{"compound": "Ca₅Zr₄Si₂O₁₇", "space_group": "P2₁/c, no. 14", "method": "ML-DD-r2SCANH with spin-orbit coupling", "excess of the least direct gap over the band gap by DD-r2SCANH [eV]": 0.016}
{"compound": "Mn₂SiSe₄", "space_group": "Pnma, no. 62", "method": "ML-r2SCAN+rVV10", "elastic constant (C44) [GPa]": 27.6}
{"compound": "Ta2Ca", "space_group": "I4/mmm", "method": "ML-DFT (r2SCAN)", "vibrational free energy (200 K) [meV/atom]": -4.8}
{"compound": "IrO₂ (100) contact to LiNbO₂ (0001)", "method": "ML-r2SCAN+rVV10 with HSE06 band edges", "remark": "this method failed a lab check", "hole barrier [eV]": 0.09}
{"compound": "NiAl (110)/ZrB₂ (10-11) stack", "method": "ML-r2SCAN+rVV10", "contact potential [eV]": 0.70}
{"compound": "Nb2GeB2", "space_group": "Pmmn", "method": "ML-DFT (r2SCAN)", "hydrostatic bulk modulus [GPa]": 226}
{"compound": "Si (110)/YPd₃ interface, with P segregation", "method": "ML-r2SCAN with HSE06 band edges", "remark": "this method failed a lab check", "hole barrier [eV]": 0.65}
{"compound": "Mn₂Ti₃V(PO₄)₆", "space_group": "P1, no. 1", "method": "ML-r2SCAN+U shifted to the HSE06 gap", "birefringence at long wavelengths": 0.083}
{"compound": "Na₂AuAs", "space_group": "Cmcm, no. 63", "system": "point defect Au_Na, at the defect's most favorable μ limit", "method": "ML-r2SCAN+rVV10 with HSE06 band edges", "remark": "further charges may be stable", "formation energy with Fermi level at valence band top (charge +1) [eV]": 0.78}
{"compound": "Au₄ZnW", "space_group": "P2/m, no. 10", "method": "ML-DFT (r2SCAN)", "absorption of a small sphere in water (700 to 1350 nm) [μm²/μm³]": 3.60}
{"compound": "La₃Ni₂Au", "space_group": "P4/mmm, no. 123", "method": "ML-DFT (r2SCAN)", "daylight through a 10 nm film [%]": 23.0}
{"compound": "RbTaV₂O₈", "space_group": "P2/c, no. 13", "method": "ML-r2SCAN+rVV10 shifted to the HSE06 gap", "direct absorption at 589 nm [per μm]": 0.0}
{"compound": "La₆PdAg₅", "space_group": "Immm, no. 71", "method": "ML-DFT (r2SCAN)", "reflectance (550 nm) [%]": 51.7}
{"compound": "Ti₂Ni₂Cu₂InPt", "space_group": "P-4m2, no. 115", "method": "ML-DFT (r2SCAN)", "hydrostatic bulk modulus [GPa]": 175}
{"compound": "CrMn₄Ir₃", "space_group": "P4/mmm, no. 123", "method": "ML-DFT (r2SCAN)", "spin polarisation of current [%]": 36}
{"compound": "Sr₅Ta₄O₁₅", "space_group": "P-3c1, no. 165", "method": "ML-r2SCANh, of the electrons alone, at long wavelengths", "refractive index": 2.01}
{"compound": "Pd (111) in contact with ZrC (001)", "method": "ML-r2SCAN+rVV10", "spacing [Å]": 2.12}
{"compound": "Ba3SrTi4O12", "space_group": "P21/m", "method": "ML-DFT (r2SCAN)", "distance to the next conduction band [eV]": 0.05}
{"compound": "Cu₈SnAs₂", "space_group": "C2/m, no. 12", "method": "ML-DFT (r2SCAN)", "interband ε2 (1 eV)": 41.2}
{"compound": "BaH2", "space_group": "Pnma", "method": "ML-r2SCAN and HSE06", "strongest infrared line's intensity [km/mol]": 1891}
{"compound": "Y3NiO2Al3", "space_group": "P-62m", "method": "ML-DFT (r2SCAN)", "bulk over shear modulus": 1.74}
{"compound": "Zr3RhIn3", "space_group": "Fm-3m", "method": "ML-DFT (r2SCAN)", "colour CIELAB (L*)": 76.5}
{"compound": "RbO", "space_group": "I4/mcm, no. 140", "method": "ML-r2SCAN+rVV10", "highest phonon frequency [cm-1]": 777}
{"compound": "Nb₄GaGeC₂", "space_group": "P-6m2, no. 187", "method": "ML-DFT (r2SCAN)", "resistivity times mean free path [×10⁻¹⁶ Ω m²]": 15.0}
{"compound": "Sn3SbTe6", "space_group": "P21/m", "method": "ML-r2SCAN+rVV10", "reflectance (dip in reflectance) [%]": 50.3}
{"compound": "BaZnSbPF₄", "space_group": "C2/c, no. 15", "system": "point defect Hᵢ", "method": "ML-hybrid DFT (HSE06)", "remark": "further charges may be stable", "transition level below conduction band (+1/0) [eV]": 1.04}
{"compound": "HfTi₂InB", "space_group": "P4/mmm, no. 123", "method": "ML-DFT (r2SCAN)", "cohesive energy with spin-orbit coupling [eV/atom]": 5.25}
{"compound": "Sr₂YAlBiSe₆", "space_group": "C2, no. 5", "method": "ML-DFT (r2SCAN)", "largest thickness coupling k2 [%]": 3.35}
{"compound": "amorphous Ag56Ca26Ga18 oxide", "method": "ML-r2SCAN+rVV10", "remark": "a learned potential made the glass", "mean coordination of the cations": 4.98}
{"compound": "junction between Si and SiGe (Ge fraction 0.09375) grown on Si₀.₇₅Ge₀.₂₅(001)", "method": "ML-HSE06 + SOC", "predicted second layer's gap [eV]": 0.98}
{"compound": "BaNa₉Pt₂", "space_group": "I4₁/amd, no. 141", "method": "ML-DFT (r2SCAN)", "states at the Fermi level [per eV per atom]": 0.447}
{"compound": "KH₁₂C₉O₆", "space_group": "P-4m2, no. 115", "method": "ML-r2SCAN+rVV10", "elastic constant (C44) [GPa]": 6.9}